| Compound | Symmetry | Method | Poisson ratio |
|---|---|---|---|
| Ba2Ag | Pnma | ML-r2SCAN meta-GGA | 0.296 |
| Rb3Ag3Sb2 | R-3m, No. 166 | ML-r2SCAN+rVV10 | 0.305 |